At the ML-r²SCAN level, amorphous Si42Al41La17 oxide (remark: a learned potential made the glass) shows an energy of formation (E_form) of -3.16 eV/atom. At the ML-r²SCAN level, a-Ta0.64Si0.36Ox (remark: a learned potential made the glass) shows an energy of formation (E_form) of -2.92 eV/atom. According to ML-r²SCAN, amorphous Y50Al41Ta9 oxide (remark: a learned potential made the glass) has an energy of formation (E_form) of -3.42 eV/atom. At the ML-r²SCAN level, amorphous Si57Mg38Ta5 oxynitride with 28% N (remark: a learned potential made the glass) shows an energy of formation (E_form) of -2.35 eV/atom. At the ML-r2SCAN+D3 level, amorphous As38Si10Se31S21 (remark: a learned potential made the glass) shows an energy of formation (E_form) of -0.16 eV/atom. According to ML-r2SCAN+D3, amorphous As33Ge14Se39Te14 (remark: a learned potential made the glass) has an energy of formation (E_form) of -0.02 eV/atom. At the ML-r²SCAN level, amorphous Te87Al13 oxynitride with 36% N (remark: a learned potential made the glass) shows an energy of formation (E_form) of -1.16 eV/atom. According to ML-r²SCAN, a-Al-Si-O-N (cation ratio Al:Si = 60:40, N/(N+O) = 0.22) (remark: a learned potential made the glass) has an energy of formation (E_form) of -2.56 eV/atom. At the ML-r2SCAN+D3 level, amorphous As27Sb23Se22S28 (remark: a learned potential made the glass) shows an energy of formation (E_form) of -0.09 eV/atom. According to ML-r2SCAN+D3, a-Ge–As–Sb–S (13 at.% Ge, 22 at.% As, 8 at.% Sb and 57 at.% S) (remark: a learned potential made the glass) has an energy of formation (E_form) of -0.17 eV/atom. According to ML-r²SCAN, a-Mg-Si-O-N (cation ratio Mg:Si = 60:40, N/(N+O) = 0.12) (remark: a learned potential made the glass) has an energy of formation (E_form) of -2.68 eV/atom. At the ML-r²SCAN level, a-Sc0.52Mg0.48Ox (remark: a learned potential made the glass) shows an energy of formation (E_form) of -3.18 eV/atom. At the ML-r2SCAN+D3 level, a-As–Sb–Se–S (28 at.% As, 9 at.% Sb, 14 at.% Se and 49 at.% S) (remark: a learned potential made the glass) shows an energy of formation (E_form) of -0.07 eV/atom. At the ML-r2SCAN+D3 level, a-Si–Sb–Te–S (16 at.% Si, 20 at.% Sb, 27 at.% Te and 37 at.% S) (remark: a learned potential made the glass) shows an energy of formation (E_form) of -0.30 eV/atom. At the ML-r2SCAN+D3 level, a-Sb–Te–Se (21 at.% Sb, 29 at.% Te and 50 at.% Se) (remark: a learned potential made the glass) shows an energy of formation (E_form) of -0.04 eV/atom. At the ML-r2SCAN+D3 level, a-Ge–As–Te (62 at.% Ge, 14 at.% As and 24 at.% Te) (remark: a learned potential made the glass) shows an energy of formation (E_form) of 0.05 eV/atom. According to ML-r²SCAN, a-Si0.66Mg0.26La0.08Ox (remark: a learned potential made the glass) has an energy of formation (E_form) of -2.99 eV/atom. According to ML-r2SCAN+D3, a-Ge–Si–S (25 at.% Ge, 8 at.% Si and 67 at.% S) (remark: a learned potential made the glass) has an energy of formation (E_form) of -0.35 eV/atom. According to ML-r²SCAN, a-Al0.53Mg0.42Ti0.05Ox (remark: a learned potential made the glass) has an energy of formation (E_form) of -3.01 eV/atom. According to ML-r²SCAN, a-Mg-Si-Ta-O-N (cation ratio Mg:Si:Ta = 70:22:8, N/(N+O) = 0.26) (remark: a learned potential made the glass) has an energy of formation (E_form) of -2.38 eV/atom. At the ML-r2SCAN+D3 level, a-Ge–Si–Te (14 at.% Ge, 22 at.% Si and 64 at.% Te) (remark: a learned potential made the glass) shows an energy of formation (E_form) of 0.04 eV/atom. At the ML-r²SCAN level, amorphous Sb97Al3 oxynitride with 6% N (remark: a learned potential made the glass) shows an energy of formation (E_form) of -1.61 eV/atom. At the ML-r²SCAN level, amorphous gallium aluminum lanthanum oxide (Al/(Ga+Al+La) = 0.29, La/(Ga+Al+La) = 0.07) (remark: a learned potential made the glass) shows an energy of formation (E_form) of -2.61 eV/atom. According to ML-r2SCAN+D3, a-Ga–Si–Se–S (10 at.% Ga, 4 at.% Si, 7 at.% Se and 79 at.% S) (remark: a learned potential made the glass) has an energy of formation (E_form) of -0.15 eV/atom.